Estimated by a model fitted to DFT

beta-Ga2O3 (C2/m), Li on Ga's site next to Mo on Ga's site | surrogate HSE06 (remark: shallow levels aren't counted) | -1/-2 thermodynamic level (from VBM): 4.08 eV
zinc-blende ZnTe, vacancy-mediated O_Te (V_Te partner) in the 0 charge state | estimated HSE06 | migration energy: 2.11 eV
InGaZnO4 (P2/m), Sc_Zn substitutional defect with Ta substituting for Zn as its nearest neighbour, an ordered alloy | estimated HSE06 | neutral binding energy: -0.12 eV
2H-WSe2 (P63/mmc), Li on W's site next to Re on W's site | ML-predicted HSE06 | E_B (neutral): 1.54 eV
4H-SiC, nearest-neighbor pair of interstitial K and Ag substituting for C | ML-predicted HSE06 (remark: shallow levels aren't counted) | transition level above valence band (+1/0): 0.98 eV
zinc-blende GaAs, substitutional Ga on the As sublattice next to Li in place of one Ga atom | surrogate HSE06 | charge-conserving binding energy for Ga_As(+1) + Li_Ga(-1) → Ga_As–Li_Ga(0): 1.43 eV
zinc-blende GaSb, La_Ga with a neighbouring V_Ga in the +3 charge state | estimated r2SCAN | migration barrier: 2.07 eV
ZnO, mobile interstitial C in charge state 0, wurtzite | ML-estimated r2SCAN | migration enthalpy: 1.76 eV
cubic Y2O3 (Ia-3), complex of a Lu_Y substitution and a Ni interstitial | estimated HSE06 | binding energy (positive if they attract) (Lu_Y(0) + Ni_i(-2) → Lu_Y–Ni_i(-2)): 0.25 eV
θ-Al2O3, N on O's site next to Re on Al's site | ML-HSE06 | binding energy (positive if they attract) (N_O(0) + Re_Al(+2) → N_O–Re_Al(+2)): 0.36 eV
HfZrO4 (Pc), first-neighbour pair formed by Al at a site normally held by Zr and one Li atom in an interstitial position, an ordered alloy | surrogate HSE06 (remark: shallow levels aren't counted) | ε(+1/0) referenced to the valence band edge: 0.71 eV
bulk hexagonal BN, single Sr atom replacing B paired with a single B atom replacing N at nearest-neighbour distance | surrogate HSE06 | binding energy (positive if they attract) (B_N(0) + Sr_B(+1) → B_N–Sr_B(+1)): 3.45 eV
diamond (C), Ti replacing a C atom beside a Ti atom occupying a C site | ML-HSE06 | complex binding energy for total charge 0: -0.25 eV
rutile GeO2, Ni at an interstitial site adjacent to the Al-on-Ge substitution | ML-estimated HSE06 | binding energy (Fermi level at the conduction band's bottom): 0.25 eV
beta-Si3N4, Fe at an interstitial site as a nearest neighbour of the Sn-on-Si substitution | estimated HSE06 (remark: shallow levels aren't counted) | E(-1/-2) − E_VBM: 4.39 eV
zircon (ZrSiO4), P at a Zr site next to Se in place of one O atom | ML-estimated HSE06 | binding energy of the complex formed via P_Zr(-1) + Se_O(0) → P_Zr–Se_O(-1): 1.15 eV
monoclinic HfO2 (P21/c), B_Hf-Fe_Hf complex | ML-HSE06 | binding energy (positive if they attract) (Fermi level at the conduction band's bottom): -0.55 eV
wurtzite GaN (P63mc), interstitial Fe next to interstitial Ga | ML-predicted HSE06 | energy released by the reaction Fe_i(+1) + Ga_i(+3) → Fe_i–Ga_i(+4): -1 eV
bulk 2H-MoS2, N_i defect directly beside Si substituting for Mo | ML-HSE06 | energy lowering upon pairing, Si_Mo(-1) + N_i(0) → Si_Mo–N_i(-1): 1.72 eV
hafnon, HfSiO4, niobium atom occupying a hafnium site paired with silicon at a hafnium site | ML-HSE06 | binding energy (positive if they attract) (between neutral defects): 0.13 eV
litharge-type SnO, Mg_Sn-Mn_Sn complex | ML-HSE06 (remark: shallow levels aren't counted) | transition level below conduction band (+1/0): 0.46 eV
ZrO2, Se_O–V_O pair with charge 0, tetragonal | estimated r2SCAN | activation energy for migration: 2.73 eV
rhombohedral perovskite LaAlO3, Ta occupying one La site next to the Cu-on-Al substitution | estimated HSE06 | reaction energy gain for Cu_Al(-2) + Ta_La(-1) → Cu_Al–Ta_La(-3): 0.19 eV
hexagonal La2O3 (P-3m1), Na_La-Ti_La complex | ML-HSE06 | binding energy (positive if they attract) (between neutral defects): 3.04 eV